- Ni₂Te₂O₅Br₂ (No. 81), at 300 K: ML-r2SCAN isochoric heat capacity 1.91 MJ/(m³ K)
- Ba₃BiO₃Cl₃ (No. 62), at 300 K: ML-r2SCAN isochoric heat capacity 1.46 MJ/(m³ K)
- BaCVO6 (P312), at 300 K: ML-r2SCAN isochoric heat capacity 2.10 MJ/(m³ K)
- NaHWO₄ (No. 14), at 300 K: ML-r2SCAN isochoric heat capacity 2.22 MJ/(m³ K)
- RbGa₂S₃ (No. 63), at 300 K: ML-r2SCAN+rVV10 isochoric heat capacity 1.49 MJ/(m³ K)
- Hf₂ZnRuBi₂ (No. 122), at 300 K: ML-r2SCAN isochoric heat capacity 1.83 MJ/(m³ K)
- Zn2Ag(BO3)2 (C2/m), at 300 K: ML-r2SCAN isochoric heat capacity 2.58 MJ/(m³ K)
- Sr₂Mn₂OS₂F₂ (No. 2), at 300 K: ML-r2SCAN isochoric heat capacity 2.13 MJ/(m³ K)